MgCuScSe3 (space group #11) by ML-DFT (r2SCAN) => n-type DOS effective mass 0.87 mₑ
In3Be2NaKClF12 (space group #164) by ML-DFT (r2SCAN) => n-type DOS effective mass 1.02 mₑ
MnYbCs4F12 (space group #2) by ML-DFT (r2SCAN) => n-type DOS effective mass 20.1 mₑ
Ba(ZrO)2(PO4)2 (space group P21/c) by ML-r2SCAN+U => n-type DOS effective mass 7.2 mₑ
NpY3Rb4S8 (space group #166) by ML-r2SCAN+rVV10 => n-type DOS effective mass 0.72 mₑ
ZnMg7Te8 (space group #62) by ML-r2SCAN+rVV10 => n-type DOS effective mass 0.257 mₑ
GdLa3B4S12O36 (space group #14) by ML-DFT (r2SCAN) => n-type DOS effective mass 29 mₑ
CaAs2O4 (space group P42/mbc) by ML-DFT (r2SCAN) => n-type DOS effective mass 1.58 mₑ
MnSi4P4 (space group #1) by ML-DFT (r2SCAN) => n-type DOS effective mass 1.65 mₑ
Cs3SbTe3 (space group #148) by ML-r2SCAN+rVV10 => n-type DOS effective mass 4.4 mₑ
GeSi2N4 (space group #227) by ML-DFT (r2SCAN) => n-type DOS effective mass 0.74 mₑ
Cd2KB3O7 (space group #33) by ML-DFT (r2SCAN) => n-type DOS effective mass 0.54 mₑ